## ScAuSn [F-43m, no. 216], Au-site vacancy (V_Au)
ML-HSE06 results
remark: further charges may be stable
(0/-) level relative to the valence band maximum: 0.00 eV

## Tl2RuO5 [P63/m, no. 176]
ML-r2SCAN results
bulk elastic modulus: 30.3 GPa

## CsU2(PO4)3 [P63mc, no. 186]
ML-r2SCAN+U results
electron effective mass m*: 17.3 m_e

## Ir3Au on a-SiO2
ML-r2SCAN results
remark: a learned potential made the glass
unrelaxed W_sep: 0.26 J/m^2